Surrogate-model predictions for real and hypothetical materials (not calculations)

| Formula | Theory | Valence offset (film less substrate) [eV] |
|---|---|---|
| cubic Be2C(111) on cubic Cu3VS4(110) | ML-r²SCAN+rVV10 with HSE06 band edges | 1.08 |
| orthorhombic SrHfO3(010) on rhombohedral LiRhO2(0001) | ML-r²SCAN+rVV10 with HSE06 band edges | -0.70 |
| P-4m2 InGaP2(100) [zincblende (110)] on Pm-3m Sr3BiN(110), fit 2 | ML-r²SCAN+rVV10 with HSE06 band edges | -1.16 |
| hexagonal BaTiSi3O9(0001) on tetragonal SrMoO4(101) | ML-r²SCAN+rVV10 with HSE06 band edges | 0.74 |
| cubic CsCl(110) on HfO2(011) (Pbca) | ML-r²SCAN+rVV10 with HSE06 band edges | -0.43 |
| orthorhombic PbZrO3(100) on tetragonal SrWO4(001) | ML-r²SCAN+rVV10 with HSE06 band edges | 2.86 |
| rhombohedral TlSbTe2(11-20) on tetragonal ZnGeP2(100) | ML-r²SCAN+rVV10 with HSE06 band edges | 0.50 |
| cubic RbF(100) on cubic RbCaF3(110) | ML-r²SCAN+rVV10 with HSE06 band edges | 0.83 |
| P213 FeSi(110) on Cm InGa3N4(010) [wurtzite (11-20)] | ML-r²SCAN+rVV10 with HSE06 band edges | 1.22 |
| cubic AgCl(100) on orthorhombic InGaN2(110) [wurtzite (10-10)] | ML-r²SCAN+rVV10 with HSE06 band edges | -0.27 |
| cubic CeO2(111) on orthorhombic As2SO6(001) | ML-r²SCAN+rVV10 with HSE06 band edges | -0.08 |
| hexagonal MoS2(0001) on cubic ZnSe(110) | ML-r²SCAN+rVV10 with HSE06 band edges | 0.48 |
| tetragonal ScVO4(110) on orthorhombic Ag3PS4(100) | ML-r²SCAN+rVV10 with HSE06 band edges | -2.75 |
| orthorhombic PbBi2S4(001) on cubic TlBr(110) | ML-r²SCAN+rVV10 with HSE06 band edges | -0.02 |
| orthorhombic Sr2GeSe4(100) on hexagonal MoTe2(0001) | ML-r²SCAN+rVV10 with HSE06 band edges | -0.21 |
| I-42d AgInSe2(110) on Fm-3m PbSe(111) | ML-r²SCAN+rVV10 with HSE06 band edges | -0.85 |